# Properties predicted by machine learning (not calculations)

Formula	Space group	Theory	Result
CsCO	No. 139	ML-r²SCAN	hole eff. mass 4.2 m₀
C14H12Cl2N2O	No. 2	ML-r2SCAN+rVV10	hole eff. mass 8.2 m₀
YScNiSbO6	C2/c	ML-r2SCAN+U	hole eff. mass 7.5 m₀
KInICl	No. 160	ML-r2SCAN+rVV10	hole eff. mass 1.44 m₀
Si3Ge2O10	No. 119	ML-r2SCAN+rVV10	hole eff. mass 3.7 m₀
Ba(SH)2	P3	ML-r2SCAN+rVV10	hole eff. mass 1.63 m₀
Ag2Rb2ThS4	No. 12	ML-r²SCAN	hole eff. mass 1.21 m₀
YNaSnSe3	No. 12	ML-r²SCAN	hole eff. mass 0.54 m₀
LiBaSr2Sc2GaAs2O5	No. 119	ML-r2SCAN, without spin-orbit coupling, averaged at 300 K, over all directions	⟨m_h*⟩ 0.56 m₀
LuMg8S10O7	No. 1	ML-r2SCAN+rVV10	hole eff. mass 4.8 m₀
ScAlMoO6	No. 102	ML-r²SCAN	hole eff. mass 1.93 m₀
Pb6TeO6F6	No. 148	ML-r²SCAN	hole eff. mass 5.6 m₀
MgHf11O20	No. 8	ML-r2SCAN+U	hole eff. mass 3.6 m₀
Mg5Ge2As3P3	No. 8	ML-r²SCAN	hole eff. mass 0.46 m₀
Ba(NH2)2	No. 141	ML-r²SCAN	hole eff. mass 1.91 m₀
Sr3IrO5	No. 15	ML-r²SCAN	hole eff. mass 3.20 m₀